CuCo3Mn5C [I4/mmm, tetragonal] by ML-r2SCAN => formation enthalpy -0.07 eV/atom